Machine-learned estimates follow: all values approximate what the named method would give, and none is a calculation or measurement. Some random noise has been added.

For Cᵢ–Hᵢ in cuprite (Cu₂O), the ML-predicted HSE06 hybrid DFT binding energy (positive if they attract) (between neutral defects) is 1.7 eV.
Checked the ML-predicted HSE06 hybrid DFT binding energy of the complex (> 0 is attractive) for neutral defects for a C–Na defect pair (C(i)–Na(i)) in gallium(III) nitride and got about 2.0 eV.
Within ML-predicted HSE06 hybrid DFT, the complex binding energy (neutral defects, energy cost of separating the pair) for a pair made of a palladium interstitial defect and a vanadium interstitial defect in ZnO (zinc oxide) comes to 1.7 eV.
Modelling In-site Ag complexed with an As vacancy defect in CuAu-I ordered In0.5Ga0.5As (P-4m2, an ordered alloy) with ML-predicted HSE06 hybrid DFT, one finds that the pair binding energy (isolated defects minus complex) for neutral defects is 0.9 eV.
The ML-predicted HSE06 hybrid DFT functional places the pairing energy (isolated defects minus complex) for neutral defects for a vacancy of O next to Mn on Zr's site in monoclinic ZrO2 (P21/c) at 3.9 eV.
This section concerns the (Br_O–Br_O) defect complex in B1 MgO, whose E_bind for neutral defects (positive = bound) in ML-predicted HSE06 hybrid DFT is -0.52 eV.
Based on ML-predicted HSE06 hybrid DFT, the pairing energy for neutral defects (positive = bound) for H on C's site next to interstitial Ni in 3C-SiC (F-43m) is estimated at 4.0 eV.
According to ML-predicted HSE06 hybrid DFT, the binding energy (positive if they attract) (between neutral defects) for a vacancy of O next to interstitial vanadium in bixbyite In2O3 (Ia-3) equals 0.9 eV.
Next is the C–Sb complex (CO–SbO) in α-SnO (P4/nmm), where ML-predicted HSE06 hybrid DFT puts the pair binding energy (neutral defects, > 0 is attractive) at 0.7 eV.
The ML-predicted HSE06 hybrid DFT value of the E_bind (positive if bound) for neutral defects for Nb_B-W_i in zinc blende boron nitride is 1.4 eV.
This section concerns a defect pair of a cobalt interstitial and a niobium interstitial in fluorite cerium(IV) oxide, whose binding energy Eb (neutral defects, positive if bound) in ML-predicted HSE06 hybrid DFT is 0.8 eV.
